Estimates from a network trained on simulations for known or invented materials (not simulated directly).

Within ML-r²SCAN, the point defect V_K^{0} in monoclinic K3Fe(PO4)2 (space group C2/m) (K-rich) is found to have a defect formation energy of 4.9 eV.

Within ML-r²SCAN, orthorhombic Na3La3Ge3S4O8 (space group Pmma) is found to have a shear modulus μ of 35 GPa.

rhombohedral ScAg6Cl12 (space group R-3) was studied in ML-HSE, where its predicted band gap E_g equals 0.0 eV.

Within ML-r²SCAN+rVV10, orthorhombic CsHoMgSe3 (space group Cmcm) is found to have an electron effective mass of 0.7 m0.

Within ML-r²SCAN, GaTi in contact with a-HfO2 (remark: a learned potential made the glass; this method failed a lab check) is found to have a gate electrode EWF of 3.8 eV.

Within ML-r²SCAN+rVV10, melt-quenched amorphous 37In2O3-32.9ZnO-30.1SnO2 (mol%) (remark: a learned potential made the glass) is found to have a modulus of elasticity of 110 GPa.

hexagonal La2Si3O9 (space group P63/m) was studied in ML-HSE (remark: without LO-TO splitting), where its top zone-centre optical mode equals 1088 cm-1.

Within ML-r²SCAN, Sn3Cd on amorphous ZrO2 (remark: a learned potential made the glass) is found to have a work per unit area to separate the interface without relaxation of 0.5 J m⁻².

Within ML-r²SCAN+rVV10, triclinic C10H9FO2 (space group P-1) is found to have an E_form of -0.3 eV atom⁻¹.

cubic La4AuAs3 (space group Pm-3m) was studied in ML-r²SCAN+rVV10, where its E_form equals -1.5 eV atom⁻¹.

A (110) slab of tetragonal NiNb2O6 (nickel niobate) (space group P42/mnm) was studied in ML-RPBE, where its E_ads(Cl) from RPBE equals 0.1 eV.

Within ML-PBEsol+U, rhombohedral KCa7Fe2Ti3Nb3O24 (space group R3m) is found to have a static dielectric constant κ of 121.

bilayer AlTe was studied in ML-r²SCAN+rVV10 (remark: this method failed a lab check), where its separation energy per unit area equals 0.21 J m⁻².

orthorhombic Ir6AuIn5 (space group Cmmm) was studied in ML-r²SCAN, where its plasma energy ħω_p equals 4.6 eV.

cubic ordered Cs0.875Na0.125Pb (space group Pa-3) was studied in ML-HSEsol, where its static dielectric constant κ equals 12.

Within ML-r²SCAN+rVV10, monoclinic Be2Si2AsN3 (space group C2) is found to have a predicted band gap E_g of 2.4 eV.

Fm-3m Rb2Se(111) on P-3m1 CaCd2As2(0001) was studied in ML-r²SCAN+rVV10 with HSE06 band edges, where its valence band offset of Rb2Se with respect to CaCd2As2 equals -1.5 eV.

Within ML-r²SCAN, crystalline WN in contact with a-HfO2 (remark: a learned potential made the glass) is found to have a work per unit area to separate the interface without relaxation of 2.6 J m⁻².

Within ML-r²SCAN+rVV10, melt-quenched amorphous 74.2HfO2-13.2Al2O3-12.6La2O3 (mol%) (remark: a learned potential made the glass) is found to have a modulus of elasticity of 128 GPa.

Within ML-r²SCAN, rhombohedral Sr3CaPdO6 (space group R-3c) (remark: without LO-TO splitting) is found to have a top zone-centre optical mode of 571 cm-1.

Within an ML model of the study of adsorption in HSE06+D4 (starting from r²SCAN's structures), the (10-1) monoclinic FeNiPt3 surface (space group C2/c) is found to have a HSE06+D4 adsorption energy of sulfur of -1.8 eV.

Within ML-HSE, the (10-1) monoclinic Li3In2(VO4)3 surface (space group C2/c) (from the bulk band edges) is found to have a valence band maximum below the vacuum level of 8.8 eV.

cubic PbHfS3 (space group Pm-3m) was studied in ML-PBE0, where its predicted band gap E_g equals 2.0 eV.

orthorhombic InSiCN (space group Pmn21) was studied in ML-r²SCAN (remark: without LO-TO splitting), where its top zone-centre optical mode equals 877 cm-1.

Within ML-HSE, orthorhombic NbRu5Pt6 (space group Immm) is found to have a predicted band gap E_g of 0.0 eV.

melt-quenched amorphous Ge15Te65S20 was studied in ML-r²SCAN+rVV10 (remark: a learned potential made the glass), where its modulus of elasticity equals 19 GPa.

Within ML-HSE, K2Mg2(MoO4)3 (space group P213) is found to have a static dielectric constant κ of 7.

Within ML-r²SCAN+rVV10, monoclinic K3NaHf2S6 (space group C2/m) is found to have an E_form of -1.8 eV atom⁻¹.

Within ML-r²SCAN, InWSi (space group Pnma) is found to have a bulk resistivity at room temperature of 51 micro-ohm cm.

the (100) monoclinic BiVCl8 surface (space group P2) was studied in ML-r²SCAN+rVV10, where its valence band maximum below the vacuum level equals 7.9 eV.

GaSb(001) covered by Rh was studied in ML-r²SCAN, where its γ_int equals -0.5 J m⁻².

Within ML-r²SCAN, Ca15OsO16 (space group Cmcm) is found to have an electron effective mass of 2.0 m0.